Estimated by a model fitted to DFT

formula  space group  system  theory  remark  (0/−) CTL above the VBM [eV]
alpha-quartz SiO2  P3221  Y on Si's site next to Zr on Si's site  ML-estimated DFT-HSE06  shallow levels aren't counted  2.43